amorphous SiO2/HfO2 with an oxide layer of 75% Be and 25% Sr by ML-r2SCAN (remark: a learned potential made the glass; this method failed a lab check; the HfO2 is largely crystalline) -> ΔV$_{th}$ -0.31 V
MnBe$_6$SiP$_9$ [P4$_2$/nnm, #134] by ML-r2SCAN -> modulus of elasticity in shear 56 GPa
a-AgGeSeS (atomic ratio Ag:Ge:Se:S = 3:17:47:33) by ML-r2SCAN with HSE06's shift (remark: a learned potential made the glass; this method failed a lab check) -> estimated Tauc gap 1.7 eV
SrSn3Se4 [Pm] by ML-r2SCAN -> compression modulus 32 GPa